cubic lutetium sesquioxide, cerium substitutional on lutetium (CeLu) by ML-r²SCAN with HSE06 band edges (remark: further charges may be stable) -> trap level Et − Ev (+1/0) 3.29 eV
beta-NaFeO2-type magnesium tin nitride, tellurium substitutional on tin (TeSn) by ML-HSE06 (remark: further charges may be stable) -> trap level Et − Ev (+1/0) 1.91 eV
hexagonal magnesium selenide (MgSe) (#194), niobium substitutional on magnesium (NbMg) by ML-r²SCAN+rVV10 with HSE06 band edges (remark: further charges may be stable) -> trap level Et − Ev (+1/0) 1.65 eV
Ca2GeO4 (Fddd), interstitial H by ML-r²SCAN+rVV10 with HSE06 band edges (remark: further charges may be stable) -> trap level Et − Ev (+1/0) 4.01 eV
rhombohedral CsTmS₂ (#166), phosphorus substitutional on sulfur (PS) by ML-r²SCAN+rVV10 with HSE06 band edges (remark: further charges may be stable; 4f levels left out) -> trap level Et − Ev (+1/0) 0.91 eV
monoclinic LiBa₂ReN₄ (#11), magnesium substitutional on lithium (MgLi) by ML-r²SCAN with HSE06 band edges (remark: further charges may be stable) -> trap level Et − Ev (+1/0) 2.77 eV
tetragonal ordered BeTe₀.₈Se₀.₂ (#87), selenium-on-beryllium antisite (SeBe) by ML-HSE06 (remark: further charges may be stable) -> trap level Et − Ev (+1/0) 0.32 eV
orthorhombic Y₂SeS₂ (#71), sulfur vacancy (VS) by ML-r²SCAN with HSE06 band edges (remark: further charges may be stable) -> trap level Et − Ev (+1/0) 2.43 eV
RuOsP8 (P-31c), S on P's site by ML-HSE06 (remark: further charges may be stable) -> trap level Et − Ev (+1/0) 1.09 eV
hexagonal lanthanum fluoroselenide (LaSeF) (#194), bromine substitutional on selenium (BrSe) by ML-HSE06 (remark: further charges may be stable) -> trap level Et − Ev (+1/0) 2.63 eV
ZnFe2O4 (Fd-3m), Al on Zn's site by ML-r²SCAN with HSE06 band edges (remark: further charges may be stable) -> trap level Et − Ev (+1/0) 2.96 eV
LiPdCO3 (P21/c), interstitial H by ML-DD-RSH-CAM (remark: further charges may be stable) -> trap level Et − Ev (+1/0) 2.22 eV